A fitted model's guesses for possibly hypothetical materials (not simulated directly).

When Ba2Ac(BO3)2Cl in Cmcm is calculated with ML-r2SCAN meta-GGA, the electronic permittivity by r2SCAN is 3.09.
We ran ML-r2SCAN meta-GGA on Al2Ni5Hf in I4/mmm and found that its bulk modulus is 185 GPa.
We ran ML-r2SCAN+rVV10 with HSE06 band edges on the monoclinic PbTi3O7(100)/tetragonal InGaP2(112) [zincblende (110)] heterointerface and found that its valence offset (film less substrate) is -1.36 eV.
We ran ML-r2SCAN+rVV10 on amorphous Al59Lu32Si9 oxide (remark: a learned potential made the glass) and found that its density is 5.29 g/cm³.